Crystal	Symmetry	Case	Theory	Remark	Result
cubic ordered Ge0.5Si0.5	No. 216	Ge_Si	ML-r2SCAN with HSE06 band edges	further charges may be stable	transition level above valence band (+1/0) 0.01 eV
triclinic K3LiMgP14	No. 1	P_Mg–Mg_P double antisite, charge: 0	ML-r²SCAN	-	energy to exchange two nearby atoms 1.92 eV
TlMoO4	P21/c	Tl migration by the vacancy mechanism, charge: 3, path: the easiest	ML-HSE06 on a learned potential's paths	-	migration barrier 0.83 eV
rhombohedral AgCrF6	No. 148	(01-1) surface plane	ML-r2SCAN+U	-	ionization energy 8.61 eV
orthorhombic Ba5RhSb2	No. 55	-	ML-r2SCAN+rVV10	-	estimated band gap 0.00 eV
amorphous Ti0.3Ge0.7O2/4H-SiC interface	-	-	ML-r2SCAN with hybrid band edges	a learned potential made the glass; this method failed a lab check	electron barrier 0.48 eV
hexagonal GaZn2	No. 194	(10-10) surface plane	ML-RPBE	-	adsorption energy of H by RPBE 0.35 eV
monoclinic lanthanum vanadate (011) contacted by cubic nickel monoaluminide (110)	-	-	ML-r2SCAN+rVV10 with HSE06 band edges	this method failed a lab check	electron barrier 0.78 eV